Rough figures, taken from calculations and perturbed at random

Crystal; Symmetry; Case; Method; Remark; Result
C; Fd-3m; Li migration by the interstitial mechanism, diamond-cubic, charge +1; approximate HSE06 hybrid DFT; -; ΔE_m for 3D migration 1.88 eV
wurtzite AlN; P63mc; Ge on Al's site next to Zr on Al's site; approximate HSE06 hybrid DFT; -; pair binding energy (Ge_Al (q = +1) + Zr_Al (q = +1) ⇌ (Ge_Al-Zr_Al) (q = +2), positive means attraction) 0.03 eV
β-gallium(III) oxide; -; N substitutional on O; approximate HSE06 hybrid DFT; -; trap level E_t − E_v (+2/+4) 0.6 eV
monoclinic zirconium dioxide; -; complex of a Cl substitutional on O and a Ta substitutional on Zr; approximate HSE06 hybrid DFT; -; trap depth E_c − E_t (0/+1) 0.38 eV
zincblende SiGe; -; complex of a P substitutional on Ge and O at an interstitial site, compositionally ordered alloy; approximate HSE06 hybrid DFT; -; pair binding energy (n-type limit, E_F = E_c, positive means attraction) 0.85 eV
HfSiO4; I41/amd; Si on Hf's site next to a vacancy of Hf; approximate HSE06 hybrid DFT; "the host may rearrange around Si_Hf–v_Hf(+3); the host may rearrange around Si_Hf–v_Hf(+2)"; trap level E_t − E_v (+2/+3) 0.2 eV
β-silicon nitride; -; interstitial Ge (Geᵢ) diffusion, neutral charge state; approximate r2SCAN meta-GGA; -; ΔE_m ([0 0 1] direction) 0.65 eV
cubic scandia; -; complex of an Al substitutional on Sc and an Al substitutional on Sc; approximate HSE06 hybrid DFT; -; trap level E_t − E_v (−1/0) 5.86 eV